Estimates, from a fitted model

For each compound: ML-estimated volume per atom V₀ [Å³]; ML-estimated thermal conductivity [W/(m K)]
monoclinic Nb<sub>2</sub>O<sub>9</sub>Sr<sub>4</sub> (No. 14): 14.9, 2.13
Ho<sub>2</sub>GeO<sub>5</sub>: 13.7, 3.50
LiSi4Ir: 14.3, 16.1
WBi<sub>2</sub>S<sub>6</sub>: 23, 1.60
Cr<sub>3</sub>H<sub>4</sub>O<sub>2</sub>F<sub>8</sub>: 10.5, 2.84
RbNd2Y2PSe9: 27, 0.66
Ce2CuTe2Se2O14: 14.6, 2.06
WTmClO<sub>4</sub>: 16.8, 2.89
Co<sub>2</sub>K<sub>3</sub>F<sub>9</sub>: 14.3, 2.06
Na4ZnP2: 26, 2.31
SbH<sub>6</sub>C<sub>3</sub>S<sub>2</sub>I<sub>2</sub>N: 17.3, 1.25
SrAsIr<sub>2</sub>: 20, 9.7
NbI8N2OF5: 29, 0.74
WCoN<sub>2</sub>: 9.9, 32.8
Rb<sub>2</sub>Sn<sub>0.15</sub>Pt<sub>0.85</sub>Br<sub>4</sub>: 36, 0.53
Sr2MgOsF6: 14.2, 1.79
NiLa<sub>2</sub>BaO<sub>5</sub>: 15.1, 2.20
AlHMoO<sub>7</sub>Te: 12.7, 1.79
Ag4CoMo4O15: 13.3, 1.03
Sc2Mg3Sn4S12: 22, 1.35
H<sub>9</sub>AgC<sub>5</sub>I<sub>3</sub>N: 15.1, 1.18
SnRuPbO<sub>6</sub>: 13.2, 3.25
Ag<sub>2</sub>I<sub>9</sub>Hg<sub>2</sub>Bi: 38, 0.232
ZnNaP<sub>2</sub>HBrO<sub>7</sub>: 12.7, 1.24